## rhombohedral LiRh4In5 in R-3m
ML-r2SCAN results
plasma frequency: 4.61 eV